README: all listed values are machine-learned estimates of what the stated method would give and should not be cited as calculations or measurements. Some random noise has been added.

If you need the segregation energy (final minus initial energy as the dopant leaves the semiconductor interior for the best interface site) for an interstitial Ag atom at the interface of Si(001) with an overlayer of Ca (remark: an idealized interface), surrogate r2SCAN gives -3.2 eV.
Within surrogate r2SCAN+rVV10, the relaxed separation work for an interface holding 7.3e14 atoms/cm² of C between Fe(110) and Sc2O3(110) (bixbyite structure) (remark: this method failed a lab check: a work of adhesion's change between two substrates) comes to 1.3 J/m².
The value we adopt for the surrogate r2SCAN+rVV10 relaxed interfacial work of separation of the Ag(111)/TiSi-ended Ti5Si3(10-11) (Mn5Si3 structure) stack with 13.9 atoms of Si per square nanometre between the layers (remark: this method has passed no lab check, and failed one on pairs that react) is 1.6 J/m2.
System: a cluster of three Zn and one In substituted next to a vacancy in Si (Fd-3m); functional: surrogate HSE06; vacancy-dopant cluster binding energy (amount by which the neutral cluster lies below all its isolated neutral parts): 6.5 eV.
Estimated relaxed work of separation (impurity left on the energetically preferred surface) for Ag(001) deposited over H impurities at 1.1e15 cm⁻² on Mo2N(001) (anti-anatase structure) (remark: not checked against measurements) (surrogate r2SCAN): 1.3 J/m².
The value we adopt for the surrogate r2SCAN interfacial segregation energy of the Cr_i defect at the junction of amorphous Y0.8Sr0.2O1.4 and Si(001) (remark: an idealized interface; a learned potential made the glass) is 0.37 eV.
Next is Ta5Si3 on Si(111) with N on the Si sublattice at the interface (remark: an idealized interface), where surrogate r2SCAN puts the segregation energy (best interface site versus semiconductor bulk, negative values favour pile-up) at -2.8 eV.
The work of separation (relaxed, with the impurity staying on whichever surface gives the lower energy) obtained with surrogate r2SCAN+rVV10 for the Mo(110)/CrB-type VB(101) junction incorporating P at a coverage of 0.25 ML (remark: this method has passed no lab check, and failed one on pairs that react) is 3.7 J/m².
The relaxed work of separation (cost per unit area of detaching the film, with the impurity on the more favourable face) obtained with surrogate r2SCAN+rVV10 for the Re(0001)/Mo2N(001) (anti-anatase structure) stack with Mg impurities at 7.8e14 cm⁻² between the layers (remark: this method has passed no lab check, and failed one on pairs that react) is 2.5 J/m2.
System: one Co atom in an interstitial position at an interface site in the YGe/Si(111) stack (remark: an idealized interface); functional: surrogate r2SCAN; interface segregation energy (lowest-energy interface site minus semiconductor bulk site): -1.1 eV.
The short answer is that the surrogate HSE06 association energy (energy released on pairing, with all species neutral) for substitutional F paired with an interstitial F atom at nearest-neighbour distance in diamond is 6.9 eV.
